Estimated by a model fitted to DFT

Calculations on a vacancy–Y defect pair (Va_Hf–Y_Hf) in o-hafnium(IV) oxide (Pca21, no. 29) with ML-hybrid DFT (HSE06) yield an E_b (Fermi level at the host's own trapped hole's level, > 0 is attractive) of 0.74 eV.
Calculations on a Na–Nb defect pair (Na_i–Nb_Al) in α-aluminum(III) oxide (R-3c, no. 167) with estimated hybrid DFT (HSE06) (remark: shallow levels aren't counted) yield an ε(2−/3−) − E_v of 8.09 eV.
With ML-predicted DFT (r2SCAN), we obtain for Co migration by the interstitial mechanism in SiC (F-43m) (3C, charge +1) a migration barrier of 2.74 eV.
With estimated hybrid DFT (HSE06), we obtain for a P–Be defect pair (P_O–Be_Zr) in baddeleyite (zirconium(IV) oxide) (remark: shallow levels aren't counted) an ε(1+/3−) − E_v of 3.35 eV.
Calculations on a Co–In defect pair (Co_i–In_Ga) in hexagonal gallium mononitride with ML-estimated hybrid DFT (HSE06) yield an E_b (In_Ga^{0} + Co_i^{1+} ⇌ (In_Ga–Co_i)^{1+}, > 0 is attractive) of 0.05 eV.